According to an ML model of a dielectric-dependent hybrid+SOC, the BaTi₀.₅Hf₀.₅O₃/SrHfO₃ heterojunction (substrate: Sr₀.₅Pb₀.₅SnO₃(001)) (remark: this method failed a lab check) has a valence band offset (BaHf₀.₅Ti₀.₅O₃ relative to SrHfO₃) of 0.4 eV.

According to an ML model of a dielectric-dependent hybrid+SOC, the Na₀.₅K₀.₅NbO₃/PbTiO₃ heterojunction (substrate: PbZr₀.₂₅Ti₀.₇₅O₃(001)) (remark: this method failed a lab check) has a valence band offset (K₀.₅Na₀.₅NbO₃ relative to PbTiO₃) of -1.0 eV.

According to an ML model of a dielectric-dependent hybrid+SOC, AgNbO3/YInO3 on Ba0.5Pb0.5TiO3(001) (remark: this method failed a lab check) has a valence band offset (AgNbO₃ relative to YInO₃) of 0.7 eV.

At the ML model of a dielectric-dependent hybrid+SOC level, the PbSnO₃/NaNbO₃ heterojunction (substrate: NaNb₀.₇₅Sb₀.₂₅O₃(001)) (remark: this method failed a lab check) shows a valence band offset (PbSnO₃ relative to NaNbO₃) of 0.8 eV.

According to an ML model of a dielectric-dependent hybrid+SOC, the PbSnO₃/PbSn₀.₂₅Zr₀.₇₅O₃ heterojunction (substrate: K₀.₅Na₀.₅NbO₃(001)) (remark: this method failed a lab check) has a valence band offset (PbSnO₃ relative to PbZr₀.₇₅Sn₀.₂₅O₃) of -0.2 eV.

According to an ML model of a dielectric-dependent hybrid+SOC, the SrHfO₃/Na₀.₅K₀.₅SbO₃ heterojunction (substrate: BaZrO₃(001)) (remark: this method failed a lab check) has a valence band offset (SrHfO₃ relative to K₀.₅Na₀.₅SbO₃) of -0.3 eV.

At the ML model of a dielectric-dependent hybrid+SOC level, the β-Ga₁.₂₅Al₀.₇₅O₃/β-In₀.₂₅Al₀.₇₅GaO₃ heterojunction (substrate: β-Al₀.₅Ga₁.₅O₃(010)) (remark: this method failed a lab check) shows a valence band offset (β-Al₀.₇₅Ga₁.₂₅O₃ relative to β-Al₀.₇₅In₀.₂₅GaO₃) of 0.0 eV.

According to an ML model of a dielectric-dependent hybrid+SOC, the SrTi₀.₅Hf₀.₅O₃/SrGe₀.₇₅Hf₀.₂₅O₃ heterojunction (substrate: La₀.₅Bi₀.₅AlO₃(001)) (remark: this method failed a lab check) has a valence band offset (SrHf₀.₅Ti₀.₅O₃ relative to SrHf₀.₂₅Ge₀.₇₅O₃) of 0.0 eV.

At the ML model of a dielectric-dependent hybrid+SOC level, the Ag₀.₅Na₀.₅TaO₃/KNbO₃ heterojunction (substrate: K₀.₅Ag₀.₅TaO₃(001)) (remark: this method failed a lab check) shows a valence band offset (Na₀.₅Ag₀.₅TaO₃ relative to KNbO₃) of 0.3 eV.

At the ML model of a dielectric-dependent hybrid+SOC level, the β-Ga₁.₅Al₀.₅O₃/β-Al₀.₇₅In₀.₅Ga₀.₇₅O₃ heterojunction (substrate: β-AlGaO₃(001)) (remark: this method failed a lab check) shows a valence band offset (β-Al₀.₅Ga₁.₅O₃ relative to β-Al₀.₇₅In₀.₅Ga₀.₇₅O₃) of -0.2 eV.

According to an ML model of a dielectric-dependent hybrid+SOC, the PbTiO₃/Pb₀.₅Ba₀.₅TiO₃ heterojunction (substrate: PbHfO₃(001)) (remark: this method failed a lab check) has a valence band offset (PbTiO₃ relative to Ba₀.₅Pb₀.₅TiO₃) of 0.3 eV.

At the ML model of a dielectric-dependent hybrid+SOC level, the AgNbO₃/Ca₀.₅Pb₀.₅Hf₀.₅Ge₀.₅O₃ heterojunction (substrate: SrTiO₃(001)) (remark: this method failed a lab check) shows a valence band offset (AgNbO₃ relative to Ca₀.₅Pb₀.₅Hf₀.₅Ge₀.₅O₃) of -0.2 eV.

At the ML model of a dielectric-dependent hybrid+SOC level, the β-Al₀.₅In₀.₂₅Ga₁.₂₅O₃/β-Ga₁.₂₅Al₀.₇₅O₃ heterojunction (substrate: β-AlGaO₃(010)) (remark: this method failed a lab check) shows a valence band offset (β-Al₀.₅In₀.₂₅Ga₁.₂₅O₃ relative to β-Al₀.₇₅Ga₁.₂₅O₃) of 0.1 eV.

At the ML model of a dielectric-dependent hybrid+SOC level, β-Al1.25In0.25Ga0.5O3/β-Al0.5In0.25Ga1.25O3 on β-Al0.5Ga1.5O3(001) (remark: this method failed a lab check) shows a valence band offset (β-Al₁.₂₅In₀.₂₅Ga₀.₅O₃ relative to β-Al₀.₅In₀.₂₅Ga₁.₂₅O₃) of -0.3 eV.

According to an ML model of a dielectric-dependent hybrid+SOC, the PbTiO₃/La₀.₅Y₀.₅Sc₀.₅In₀.₅O₃ heterojunction (substrate: PbTiO₃(001)) (remark: this method failed a lab check) has a valence band offset (PbTiO₃ relative to La₀.₅Y₀.₅Sc₀.₅In₀.₅O₃) of 1.1 eV.

According to an ML model of a dielectric-dependent hybrid+SOC, the Sr₀.₅Ca₀.₅Hf₀.₅Sn₀.₅O₃/BiLuO₃ heterojunction (substrate: LaGa₀.₂₅Sc₀.₇₅O₃(001)) (remark: this method failed a lab check) has a valence band offset (Sr₀.₅Ca₀.₅Hf₀.₅Sn₀.₅O₃ relative to BiLuO₃) of -1.7 eV.

According to an ML model of a dielectric-dependent hybrid+SOC, the AgTaO₃/KNbO₃ heterojunction (substrate: PrScO₃(001)) (remark: this method failed a lab check) has a valence band offset (AgTaO₃ relative to KNbO₃) of 0.4 eV.

At the ML model of a dielectric-dependent hybrid+SOC level, the β-AlGaO₃/β-AlGa₀.₅In₀.₅O₃ heterojunction (substrate: β-In₀.₂₅Ga₁.₇₅O₃(001)) (remark: this method failed a lab check) shows a valence band offset (β-AlGaO₃ relative to β-AlIn₀.₅Ga₀.₅O₃) of -0.1 eV.

According to an ML model of a dielectric-dependent hybrid+SOC, the SrSnO₃/YIn₀.₅Sc₀.₅O₃ heterojunction (substrate: BaSn₀.₅Ge₀.₅O₃(001)) (remark: this method failed a lab check) has a valence band offset (SrSnO₃ relative to YSc₀.₅In₀.₅O₃) of -0.7 eV.

According to an ML model of a dielectric-dependent hybrid+SOC, the PbGe₀.₇₅Ti₀.₂₅O₃/PbTiO₃ heterojunction (substrate: YAl₀.₂₅Lu₀.₇₅O₃(001)) (remark: this method failed a lab check) has a valence band offset (PbTi₀.₂₅Ge₀.₇₅O₃ relative to PbTiO₃) of -0.3 eV.

At the ML model of a dielectric-dependent hybrid+SOC level, the β-In₀.₅Al₀.₅GaO₃/β-Ga₂O₃ heterojunction (substrate: β-Al₁.₂₅In₀.₅Ga₀.₂₅O₃(2̄01)) (remark: this method failed a lab check) shows a valence band offset (β-Al₀.₅In₀.₅GaO₃ relative to β-Ga₂O₃) of 0.4 eV.

According to an ML model of a dielectric-dependent hybrid+SOC, the β-Al₀.₂₅In₀.₂₅Ga₁.₅O₃/β-Ga₁.₂₅Al₀.₇₅O₃ heterojunction (substrate: β-Al₂O₃(2̄01)) (remark: this method failed a lab check) has a valence band offset (β-Al₀.₂₅In₀.₂₅Ga₁.₅O₃ relative to β-Al₀.₇₅Ga₁.₂₅O₃) of 0.3 eV.

According to an ML model of a dielectric-dependent hybrid+SOC, the SrZrO₃/KTaO₃ heterojunction (substrate: NaTa₀.₂₅Nb₀.₇₅O₃(001)) (remark: this method failed a lab check) has a valence band offset (SrZrO₃ relative to KTaO₃) of -0.1 eV.

At the ML model of a dielectric-dependent hybrid+SOC level, β-In0.25Ga1.75O3/β-Al0.25In0.5Ga1.25O3 on β-Al0.5In0.25Ga1.25O3(001) (remark: this method failed a lab check) shows a valence band offset (β-In₀.₂₅Ga₁.₇₅O₃ relative to β-Al₀.₂₅In₀.₅Ga₁.₂₅O₃) of -0.2 eV.

At the ML model of a dielectric-dependent hybrid+SOC level, the β-AlGa₀.₇₅In₀.₂₅O₃/β-Al₀.₇₅In₀.₅Ga₀.₇₅O₃ heterojunction (substrate: β-Al₀.₅Ga₁.₅O₃(010)) (remark: this method failed a lab check) shows a valence band offset (β-AlIn₀.₂₅Ga₀.₇₅O₃ relative to β-Al₀.₇₅In₀.₅Ga₀.₇₅O₃) of -0.1 eV.

At the ML model of a dielectric-dependent hybrid+SOC level, the Pb₀.₅Ca₀.₅ZrO₃/LaScO₃ heterojunction (substrate: BaTiO₃(001)) (remark: this method failed a lab check) shows a valence band offset (Ca₀.₅Pb₀.₅ZrO₃ relative to LaScO₃) of 1.1 eV.

According to an ML model of a dielectric-dependent hybrid+SOC, the SrGe₀.₂₅Zr₀.₇₅O₃/Ba₀.₅Ca₀.₅Sn₀.₇₅Ti₀.₂₅O₃ heterojunction (substrate: SrTiO₃(001)) (remark: this method failed a lab check) has a valence band offset (SrZr₀.₇₅Ge₀.₂₅O₃ relative to Ba₀.₅Ca₀.₅Sn₀.₇₅Ti₀.₂₅O₃) of 0.2 eV.

At the ML model of a dielectric-dependent hybrid+SOC level, the SrHfO₃/PbTi₀.₂₅Hf₀.₇₅O₃ heterojunction (substrate: PbTiO₃(001)) (remark: this method failed a lab check) shows a valence band offset (SrHfO₃ relative to PbHf₀.₇₅Ti₀.₂₅O₃) of -1.3 eV.

According to an ML model of a dielectric-dependent hybrid+SOC, the Bi₀.₅La₀.₅LuO₃/SrTiO₃ heterojunction (substrate: KNbO₃(001)) (remark: this method failed a lab check) has a valence band offset (La₀.₅Bi₀.₅LuO₃ relative to SrTiO₃) of 0.8 eV.

At the ML model of a dielectric-dependent hybrid+SOC level, the YScO₃/CaSnO₃ heterojunction (substrate: KTaO₃(001)) (remark: this method failed a lab check) shows a valence band offset (YScO₃ relative to CaSnO₃) of 0.9 eV.

According to an ML model of a dielectric-dependent hybrid+SOC, SrZr0.25Ti0.75O3/BaSnO3 on BaSnO3(001) (remark: this method failed a lab check) has a valence band offset (SrZr₀.₂₅Ti₀.₇₅O₃ relative to BaSnO₃) of 0.6 eV.

At the ML model of a dielectric-dependent hybrid+SOC level, the KTaO₃/KSb₀.₇₅Nb₀.₂₅O₃ heterojunction (substrate: SrZr₀.₅Ti₀.₅O₃(001)) (remark: this method failed a lab check) shows a valence band offset (KTaO₃ relative to KNb₀.₂₅Sb₀.₇₅O₃) of 0.2 eV.